monoclinic Th₂ZrAu₆ in No. 12; ML-r²SCAN; average imaginary part of the interband relative permittivity (800–2500 nm): 38.2